Surrogate-model predictions for possibly hypothetical materials (not simulated directly).

We ran ML-HSE06 + spin-orbit coupling on the InAs1−xPx (x = 0.8125)/InxAl1−xSb (x = 0.125) heterojunction, pseudomorphic on GaSb(001) (remark: this method failed a lab check) and found that its valence band discontinuity ΔEv (positive if higher in InAs0.1875P0.8125) is -0.49 eV.
When Al0.75Ga0.25As0.75Sb0.25/Al0.9375Ga0.0625As on In0.25Al0.75P(001) is calculated with ML-HSE06 + spin-orbit coupling (remark: this method failed a lab check), the valence band discontinuity ΔEv (positive if higher in Al0.75Ga0.25As0.75Sb0.25) is 0.62 eV.
When the germanium/Si1−xGex (x = 0.96875) heterojunction, pseudomorphic on Si0.59Ge0.41(001) is calculated with ML-HSE06 + spin-orbit coupling (remark: this method failed a lab check), the valence band discontinuity ΔEv (positive if higher in Ge) is 0.03 eV.
When the InxAl1−xSb (x = 0.4375)/indium arsenide heterojunction, pseudomorphic on In0.4375Al0.5625Sb(001) is calculated with ML-HSE06 + spin-orbit coupling (remark: this method failed a lab check), the valence band discontinuity ΔEv (positive if higher in In0.4375Al0.5625Sb) is 0.13 eV.